ordered Sr₀.₂₅Ca₀.₇₅F₂ (Pm-3m)
functional: ML-r²SCAN + SOC
valence spin splitting: 0.0 meV